Estimated by a model fitted to DFT

formula & functional & remark & work of separation W$_{sep}$ [J/m2] \\
\hline
Fd-3m LiGa(111) on I-42m Cu2ZnGeS4(001) & ML-predicted r2SCAN+rVV10 & this method failed a lab check: work of separation & 1.16 \\
TaIr$_{3}$ (111) on a trigonal SiO$_{2}$ (10-10) substrate & ML-predicted r2SCAN+rVV10 & this method failed a lab check: work of separation & 3.06 \\
TiSe (10-10) on a TaN (10-11) [P-62m] substrate & ML-predicted r2SCAN+rVV10 & - & 1.86 \\
ZrRh$_{3}$ (110) on a K (100) substrate & ML-predicted r2SCAN+rVV10 & - & 1.36 \\
MnPt (110) on a Ta$_{2}$AlC (0001) substrate & ML-predicted r2SCAN+rVV10 & - & 4.71 \\
Fm-3m Pt(110) on Pm-3m KMgH3(110) & ML-predicted r2SCAN+rVV10 & this method failed a lab check: work of separation & 2.47 \\
Cd (0001)/Sn-terminated Ti$_{2}$SnC (0001) (211 MAX structure) interface & ML-predicted r2SCAN+rVV10 & this method has passed no lab check, and failed one on pairs that react & 1.18 \\
PaIr$_{3}$ (100) on a Dy (10-10) substrate & ML-predicted r2SCAN+rVV10 & - & 4.72 \\
Fd-3m Si(100) on Fm-3m KH(100) & ML-predicted r2SCAN+rVV10 & - & 1.32 \\
TiB$_{2}$ (0001) on a FeNi (001) substrate & ML-predicted r2SCAN+rVV10 & - & 6.26 \\
ZrC (100) on an Au$_{2}$O$_{3}$ (100) substrate & ML-predicted r2SCAN+rVV10 & this method failed a lab check: work of separation & 3.06 \\
Zr$_{5}$Si$_{3}$ (10-10) on a LaSn$_{3}$ (110) substrate & ML-predicted r2SCAN+rVV10 & - & 2.56 \\
PrCd (100) on a Zr$_{5}$Al$_{3}$C (10-10) substrate & ML-predicted r2SCAN+rVV10 & - & 2.36 \\
Tl (0001)/LiYF$_{4}$ (101) (scheelite structure) interface & ML-predicted r2SCAN+rVV10 & this method failed a lab check: a work of adhesion's change between two substrates & 0.32 \\
Ba$_{3}$P$_{2}$O$_{8}$ (0001) on a Bi$_{2}$Te$_{3}$ (0001) substrate & ML-predicted r2SCAN+rVV10 & - & 0.24 \\
P-6m2 WC(10-10) on Fm-3m LaS(100) & ML-predicted r2SCAN+rVV10 & - & 2.58 \\
Ir (100) on a SrTiO$_{3}$ (100) substrate & ML-predicted r2SCAN+rVV10 & this method failed a lab check: work of separation & 2.94 \\
Ce (001)/Ti-terminated Ti$_{2}$SC (0001) (211 MAX structure) interface & ML-predicted r2SCAN+rVV10 & this method has passed no lab check, and failed one on pairs that react & 2.81 \\
Sr$_{2}$NBr (10-14) on a hexagonal Si$_{3}$N$_{4}$ (10-10) substrate & ML-predicted r2SCAN+rVV10 & - & 1.86 \\
Ni (100) on a TiN (100) substrate & ML-predicted r2SCAN+rVV10 & - & 2.6 \\
Y (0001)/PdCoO$_{2}$ (01−12) (delafossite structure) interface & ML-predicted r2SCAN+rVV10 & this method has passed no lab check, and failed one on pairs that react & 3.94 \\
NbTe$_{4}$ (110) on a Co$_{2}$Si (100) substrate & ML-predicted r2SCAN+rVV10 & - & 2.34 \\
Ni$_{2}$In$_{3}$ (0001) on a HgIn (01-12) substrate & ML-predicted r2SCAN+rVV10 & - & 1.58 \\
Sr(111) on YB-ended YB2(11−21) (aluminium diboride structure) & ML-predicted r2SCAN+rVV10 & this method has passed no lab check, and failed one on pairs that react & 1.64 \\
NbTe$_{2}$ (10-1) on a SiO$_{2}$ (001) [P4$_{1}$2$_{1}$2] substrate & ML-predicted r2SCAN+rVV10 & this method failed a lab check: work of separation & 1.04 \\
Sr (111)/NiSi (111) (MnP structure) interface & ML-predicted r2SCAN+rVV10 & this method has passed no lab check, and failed one on pairs that react & 2 \\
FeNi$_{3}$ (111) on a tetragonal HfO$_{2}$ (001) substrate & ML-predicted r2SCAN+rVV10 & this method failed a lab check: work of separation & 1.55 \\
TiRe (111) on a bcc W (111) substrate & ML-predicted r2SCAN+rVV10 & - & 8.57 \\
SrRuO$_{3}$ (100) on a Ca$_{3}$WO$_{6}$ (010) substrate & ML-predicted r2SCAN+rVV10 & this method failed a lab check: work of separation & 3 \\
LaGa$_{2}$ (0001) on a Pd$_{4}$S (110) substrate & ML-predicted r2SCAN+rVV10 & - & 3.6 \\
HfS$_{2}$ (0001) on a CaI$_{2}$ (0001) substrate & ML-predicted r2SCAN+rVV10 & - & 0.19 \\
PrCd (100) on a MgAs$_{4}$ (101) substrate & ML-predicted r2SCAN+rVV10 & this method failed a lab check: work of separation & 2.79 \\